| Compound | Space group | Case | Functional | Remark | Result |
|---|---|---|---|---|---|
| TlSe | Fm-3m | - | ML-r²SCAN, from the Fermi surface | - | mean plasma frequency 6.14 eV |
| Cu1 Mg31 S16 | Amm2, no. 38 | - | ML-HSEsol | - | estimated band gap 0.00 eV |
| Hf4Se5S5 | R3 | - | ML-r2SCAN meta-GGA | - | shear modulus 16.9 GPa |
| glassy Hf-La-Al-O (cation ratio Hf:La:Al = 67:22:11) | - | - | ML-r²SCAN+rVV10 | a learned potential made the glass | Young's modulus 127 GPa |
| Al1 Au4 Zn3 | I4/mmm, no. 139 | - | ML-r2SCAN meta-GGA | - | bulk modulus 133 GPa |
| Ge12H32C12S5O5 | P-1 | - | ML-r²SCAN+rVV10 | - | hole mass 7.3 m_e |
| H4 In1 Na1 O14 P4 | P-1, no. 2 | - | ML-r²SCAN and r²SCAN+rVV10 | - | static dielectric constant 5.70 |
| Ti$_{3}$Pd$_{5}$ contact on H-terminated diamond(111) | - | - | ML-r²SCAN with HSE06 band edges | this method failed a lab check | electron barrier 4.55 eV |
| Ag1 Ge1 Hg1 K1 S4 | I-4, no. 82 | - | ML-r²SCAN and r²SCAN+rVV10 | - | static dielectric constant 11.8 |
| Cu2 F36 P6 Pb1 | C2, no. 5 | - | ML-r²SCAN+rVV10 and HSE06 | - | electronic permittivity 1.99 |
| monolayer WS2 on HfTe2 | - | - | ML-r²SCAN+rVV10 with HSE06 band edges | this method failed a lab check | electron barrier 1.06 eV |
| GaP$_{0.5625}$As$_{0.4375}$/GaP$_{0.0625}$As$_{0.9375}$ heterojunction on a (001) In$_{0.5}$Al$_{0.5}$P substrate | - | - | ML-HSE06 with spin–orbit coupling | this method failed a lab check | hole barrier from the first layer into the second -0.13 eV |
| N3 Nb1 Sr2 | C2/c, no. 15 | - | ML-HSE06 hybrid DFT | - | electronic permittivity 5.19 |
| As6 Rh7 Sc4 | Immm, no. 71 | - | ML-r2SCAN meta-GGA | - | estimated band gap 0.00 eV |
| TiSb$_{2}$ contact on AlGaN$_{2}$(10-10) | - | - | ML-r2SCAN meta-GGA | - | interface energy 0.91 J/m² |
| Bi8 O26 Ta2 W3 | P-1, no. 2 | - | ML-r2SCAN meta-GGA | - | formation energy -2.01 eV per atom |
| Cd3CoFe8O16 | P-4m2 | - | ML-r²SCAN+U | - | bulk modulus 173 GPa |
| Ba$_{2}$NF(01-12)/PdS(101) stack, fit 2 | - | - | ML-r²SCAN+rVV10 with HSE06 band edges | - | valence offset (film less substrate) 0.42 eV |
| Cr$_{3}$Si(100)/SnF$_{4}$(001) junction | - | - | ML-r²SCAN+rVV10 | this method failed a lab check | work of separation 1.79 J/m² |
| Ca8 O24 Pt1 Sn7 | C2/m, no. 12 | - | ML-r2SCAN meta-GGA | - | mean lattice thermal conductivity with one isotope of each element at 300 K by the Boltzmann equation in r2SCAN 7.1 W/(m K) |
| F8 Ni2 Zr1 | C2/m, no. 12 | - | ML-r²SCAN+rVV10 | - | electron effective mass 12.1 electron masses |
| Ba2 Se5 Zn3 | P3$_{1}$, no. 144 | Zn vacancy hopping, ion charge: 1, path: the easiest | ML-r²SCAN+rVV10 on a learned potential's paths | - | migration barrier 1.07 eV |
| Bi3 S6 Sb1 | Cm, no. 8 | (20-1) surface | ML-r²SCAN+rVV10 | - | surface energy 0.32 J/m² |
| Se2 Sr2 Te1 | Immm, no. 71 | - | ML-HSE06 hybrid DFT | - | estimated band gap 1.71 eV |
| Mo12 Na1 O32 Y5 | P2/m, no. 10 | (001) surface | ML-r2SCAN meta-GGA | - | ionization energy 4.04 eV |
| glassy Ge-Sr-Zr-O (cation ratio Ge:Sr:Zr = 48:32:20) | - | - | ML-r2SCAN meta-GGA | a learned potential made the glass | static dielectric constant 11.9 |
| Ba2 Ge2 Te5 | Pna2$_{1}$, no. 33 | - | ML-HSE06 hybrid DFT | - | estimated band gap 1.36 eV |
| Cs5 P3 Si1 | Pnma, no. 62 | - | ML-HSE06 hybrid DFT | - | estimated band gap 1.54 eV |
| amorphous Mg51Si35Al14 oxide | - | - | an ML model of a learned potential | - | density 2.72 g/cm³ |
| K2 O13 V5 | P3m1, no. 156 | - | ML-r2SCAN meta-GGA | - | mean linear thermal expansion at 300 K 10.9 ppm/K |
| La3 Nd7 O11 S6 Sr2 | Cm, no. 8 | - | ML-vdW-DF3-opt2 | 4f levels left out | estimated band gap 2.60 eV |
| Cu(111) contact to phosphorene monolayer | - | - | ML-r²SCAN+rVV10 | - | unrelaxed work of separation 1.49 J/m² |